ML estimates for known or invented materials

## I4/mmm Pt2Si(101) on Ia-3 Lu2O3(100)
ML-r²SCAN+rVV10 with HSE06 band edges results
remark: this method failed a lab check
φ_Bn: 2.9 eV